Task: estimate the ML-r²SCAN result for Hf15WC16 [Im-3m].
Answer: interband contribution to ε2 at 2 eV 12.3

Q: What does ML-r²SCAN give for triclinic Sc12Ti3Zn6Fe9Au8 [P1]?
A: The interband contribution to ε2 at 2 eV is 19.7.

Q: What does ML-r2SCAN+rVV10 give for monoclinic intermetallic Au2Pd2Bi3 [C2/m]?
A: The interband contribution to ε2 at 2 eV is 21.7.

Q: What does ML-r²SCAN give for Y5Mg2Si5Rh3 [P-1]?
A: The interband contribution to ε2 at 2 eV is 17.3.

Task: estimate the ML-r²SCAN result for monoclinic intermetallic Zr3Zn2In4 [C2/m].
Answer: interband contribution to ε2 at 2 eV 18.7

Task: estimate the ML-r²SCAN result for hexagonal lanthanum rhodium germanide (La6RhGe2) [P-62m].
Answer: interband contribution to ε2 at 2 eV 18.4

Q: What does ML-r²SCAN give for hexagonal intermetallic La2Ag6Al9 [P6/mmm]?
A: The interband contribution to ε2 at 2 eV is 25.8.

Q: What does ML-r²SCAN give for orthorhombic intermetallic YCo2Al [Pmma]?
A: The interband contribution to ε2 at 2 eV is 19.7.

Q: What does ML-r2SCAN+rVV10 give for monoclinic Ta2PdSe2O4 [C2/m]?
A: The interband contribution to ε2 at 2 eV is 3.01.

Task: estimate the ML-r²SCAN result for monoclinic hafnium magnesium antimonide (Hf7MgSb3) [P21].
Answer: interband contribution to ε2 at 2 eV 19.0

Q: What does ML-r²SCAN give for rhombohedral BaSr4La2Cu9N6 [R3m]?
A: The interband contribution to ε2 at 2 eV is 6.9.

Task: estimate the ML-r²SCAN result for tetragonal scandium nickel germanide (Sc2Ni9Ge) [P4/mmm].
Answer: interband contribution to ε2 at 2 eV 28.1

Q: What does ML-r²SCAN give for trigonal Ca3ZrSc2Al6Ge6 [P-3m1]?
A: The interband contribution to ε2 at 2 eV is 20.2.

Q: What does ML-r2SCAN+rVV10 give for cubic Sr2Ge3Sb4Se [Fm-3m]?
A: The interband contribution to ε2 at 2 eV is 18.4.

Task: estimate the ML-r²SCAN result for orthorhombic magnesium osmium boride (Mg2OsB6) [Pbam].
Answer: interband contribution to ε2 at 2 eV 9.3

Q: What does ML-r2SCAN+rVV10 give for rhombohedral ZrTi3GeBi2N3 [R-3m]?
A: The interband contribution to ε2 at 2 eV is 18.6.

Task: estimate the ML-r²SCAN result for monoclinic intermetallic Zn4Ag3Ga2 [C2/m].
Answer: interband contribution to ε2 at 2 eV 19.2

Task: estimate the ML-r²SCAN result for monoclinic intermetallic Ca8Mg2Pt [C2/m].
Answer: interband contribution to ε2 at 2 eV 5.90

Q: What does ML-r²SCAN give for tetragonal ruthenium zinc germanide (RuZnGe4) [I4/mcm]?
A: The interband contribution to ε2 at 2 eV is 31.8.

Q: What does ML-r²SCAN give for orthorhombic intermetallic IrNi2Pd5 [Pbam]?
A: The interband contribution to ε2 at 2 eV is 21.5.

Task: estimate the ML-r²SCAN result for hexagonal uranium ruthenium silicide (U2Ru12Si7) [P-6].
Answer: interband contribution to ε2 at 2 eV 27.8

Q: What does ML-r²SCAN give for tetragonal intermetallic TiPt4Zn2Ga [P4/mmm]?
A: The interband contribution to ε2 at 2 eV is 20.7.

Task: estimate the ML-r2SCAN+rVV10 result for monoclinic intermetallic SrZn3 [C2/m].
Answer: interband contribution to ε2 at 2 eV 15.0

Task: estimate the ML-r2SCAN+rVV10 result for trigonal Rb3ZrTaAg4Br9 [P3m1].
Answer: interband contribution to ε2 at 2 eV 0.99

Task: estimate the ML-r²SCAN result for tetragonal intermetallic InGa5Al4 [P4/mmm].
Answer: interband contribution to ε2 at 2 eV 19.1

Q: What does ML-r²SCAN give for cubic intermetallic Ti2YAl [F-43m]?
A: The interband contribution to ε2 at 2 eV is 19.9.

Task: estimate the ML-r²SCAN result for Ca3Rh2As3 [Cmcm].
Answer: interband contribution to ε2 at 2 eV 10.8

Task: estimate the ML-r²SCAN result for rhombohedral intermetallic Zr3ScIn6Ag2 [R-3m].
Answer: interband contribution to ε2 at 2 eV 21.1

Q: What does ML-r²SCAN give for tetragonal intermetallic Ca2Rh4AlSn3 [P-4m2]?
A: The interband contribution to ε2 at 2 eV is 13.9.

Task: estimate the ML-r²SCAN result for orthorhombic intermetallic CaAu11 [Cmmm].
Answer: interband contribution to ε2 at 2 eV 7.3

Q: What does ML-r²SCAN give for monoclinic intermetallic Ag6Au2Zn [C2/m]?
A: The interband contribution to ε2 at 2 eV is 3.24.

Q: What does ML-r2SCAN+rVV10 give for monoclinic barium magnesium gallium antimonide (Ba2MgGa2Sb4) [C2/m]?
A: The interband contribution to ε2 at 2 eV is 12.7.